- Al2In2Ga (C2/m): ML-r²SCAN smallest intraband plasma frequency 7.27 eV
- Sc₃Cu₂Si₃ (Cmcm, #63): ML-r²SCAN smallest intraband plasma frequency 2.24 eV
- Ti₄MoNb₂ (P1̄, #2): ML-r²SCAN smallest intraband plasma frequency 3.16 eV
- Sc8C2P3 (C2/m): ML-r²SCAN smallest intraband plasma frequency 1.54 eV